compound	space group	case	theory	remark	result
rutile-type GeO₂ (110)/Ta (110) interface	-	-	ML-r²SCAN+rVV10 with HSE06 band edges	-	ΦBn 0.49 eV
cubic BAs (110) on top of tetragonal MgH₂ (100)	-	-	ML-r²SCAN+rVV10	this method failed a lab check	work of separation (WoS) 1.44 J m-2
Rb2S	Amm2	-	ML-r²SCAN+rVV10	-	compression modulus 17.8 GPa
1L-α-In₂Se₃ (octahedral In down)/Ti (10-11)	-	-	ML-r²SCAN+rVV10	-	unrelaxed separation energy per unit area 6.54 J m-2
a-SiBaON (31.2 at.% Si, 10.4 at.% Ba, 29.2 at.% O and 29.2 at.% N)	-	-	ML-r²SCAN+rVV10	a learned potential made the glass	mass density ρm 3.64 g/cc
Rb₃Rh₃Sb₂	No. 166	(01-15) surface plane	ML-r²SCAN+rVV10	-	surface energy σ 0.44 J m-2
interface of In₀.₁₂₅Al₀.₁₈₇₅Ga₀.₆₈₇₅Sb with InP, strained to AlAs₀.₂₅Sb₀.₇₅ (110)	-	-	ML-HSE06 + spin-orbit coupling	this method failed a lab check	CBO (InP − In₀.₁₂₅Al₀.₁₈₇₅Ga₀.₆₈₇₅Sb) -0.69 eV
LaMg₉Ag₂	No. 141	-	ML-DFT (r2SCAN)	-	shear modulus μ 27.1 GPa